Estimates, from a fitted model

ML-estimated lattice parameter a [Å]
SmLa3O (Pm-3m) is 4.942
Ce3Mn2C6 (P63/m, no. 176) is 7.56
Nd2NbGeO7 (Fd-3m, no. 227) is 8.59
Bi2Sb6Os (P-62m, no. 189) is 7.80
CeRu4Ge12 (Im-3, no. 204) is 8.19
FeCuNiGe (F-43m, no. 216) is 5.754
Y0.2Sc0.8 (P63/mmc) is 3.967
Gd0.141Yb0.799Os4Si12.07 (Im-3) is 8.11